Machine-learning estimates for known or invented materials (not first-principles results)

ML-r2SCAN meta-GGA run on potassium silver molybdenum oxide KAgMo2O6 (space group Cmcm) finished: shear modulus G = 58 GPa
ML-r²SCAN+rVV10 run on sodium mercury gallium telluride NaHg2GaTe4 (space group Pmn21) finished: estimated VBM–CBM gap = 0.7 eV